ML-r²SCAN gives orthorhombic Mo-Zn-Au compound Mo₂ZnAu in Amm2, #38 a reflectance at 450 nm of 57.7 %.
ML-r²SCAN gives Y2S2O9 in Pbcn a valence-band separation Ev1 − Ev2 of 0.000 eV.